Surrogate-model predictions

Within ML-estimated r2SCAN+rVV10, P2₁/m Ir₄Si₅(001)/I4₁md TaAs(101) is found to have a work of separation W_sep of 3.5 J m⁻².
I4/mmm In(110)/Cmce P(010) was studied in ML-estimated r2SCAN+rVV10 (remark: this method failed a lab check: work of separation), where its work of separation W_sep equals 0.5 J m⁻².
P6₃/mmc NiAs(101̄0)/Im3̄m K(100) was studied in ML-estimated r2SCAN+rVV10, where its work of separation W_sep equals 1.3 J m⁻².
Within ML-estimated r2SCAN+rVV10, Cmce CoGe₂(110)/I4/mmm Sm₂O₂Te(101) (remark: this method failed a lab check: work of separation) is found to have a work of separation W_sep of 1.2 J m⁻².
Within ML-estimated r2SCAN+rVV10, Cr(110)/Si-terminated Ti₃SiC₂(0001) (remark: this method has passed no lab check, and failed one on pairs that react) is found to have a work of separation W_sep of 4.5 J m⁻².
Within ML-estimated r2SCAN+rVV10, Fm3̄m HoN(100)/P2₁ HfZrO₄(001) [ferroelectric hafnia (100)] is found to have a work of separation W_sep of 1.8 J m⁻².
P4₂/nmc Nb₄O₅(201)/P6̄2m Pd₂Si(0001) was studied in ML-estimated r2SCAN+rVV10, where its work of separation W_sep equals 2.1 J m⁻².
Within ML-estimated r2SCAN+rVV10, P-6m2 WC(10-10) on Pm-3m PrHg(111) is found to have a work of separation W_sep of 3 J m⁻².
Within ML-estimated r2SCAN+rVV10, P4/mmm NbIr(100) on Fd-3m MgAl2O4(100) (remark: this method failed a lab check: work of separation) is found to have a work of separation W_sep of 2.6 J m⁻².
Within ML-estimated r2SCAN+rVV10, I4/mmm CsAuCl₃(001)/Pca2₁ ZrO₂(100) is found to have a work of separation W_sep of 0.2 J m⁻².
Within ML-estimated r2SCAN+rVV10, Fm3̄m CrN(100)/Pm3̄m BaZrO₃(100) is found to have a work of separation W_sep of 2.6 J m⁻².
P42/mmc PtS(100) on I41/amd YVO4(100) was studied in ML-estimated r2SCAN+rVV10, where its work of separation W_sep equals 0.6 J m⁻².